{"compound": "Ca10MgIr3Pd2", "space_group": "P-4m2", "method": "ML-DFT-r2SCAN", "bulk modulus [GPa]": 42.1}